Estimated by a model fitted to DFT

At the estimated HSE06 level, the first-neighbour pair formed by substitutional Mg on the Zn site and Be occupying one Zn site in B4 ZnO shows a complex binding energy for total charge 0 of -0.01 eV.

At the ML-predicted HSE06 level, a vacant O site beside a Li atom occupying a Be site in wurtzite BeO [P63mc] shows a reaction energy gain for Li_Be(-1) + v_O(+1) → Li_Be–v_O(0) of 1.62 eV.

At the ML-estimated HSE06 level, the Sb_Ce substitutional defect paired with Ge at a site normally held by Ce at nearest-neighbour distance in fluorite CeO2 shows a fixed-charge binding energy for Ge_Ce(0) + Sb_Ce(+1) → Ge_Ce–Sb_Ce(+1) of 0.33 eV.

At the ML-HSE06 level, a Ti vacancy next to interstitial Li in tetragonal SrTiO3 [I4/mcm] shows a binding energy (positive if they attract) (v_Ti(0) + Li_i(+1) → v_Ti–Li_i(+1)) of 0.9 eV.

At the ML-HSE06 level, La occupying one Sn site immediately neighbouring a single Ca atom replacing Sn in rutile SnO2 shows a binding energy of the +1 complex of 1.66 eV.

According to ML-estimated HSE06, a complex of substitutional Mn on the Si sublattice and an extra, interstitial O atom in beta-Si3N4 [P63/m] has a binding energy for all-neutral constituents of 0.93 eV.

At the ML-predicted HSE06 level, P on Sn's site next to a vacancy of Sn in alpha-SnO [P4/nmm] shows a binding energy (positive if they attract) (P_Sn(+1) + v_Sn(-2) + h⁺ → P_Sn–v_Sn(0)) of 0.83 eV.

At the ML-predicted HSE06 level, a complex of P in place of one In atom and interstitial C in zinc-blende InP shows a binding energy for all-neutral constituents of 2.27 eV.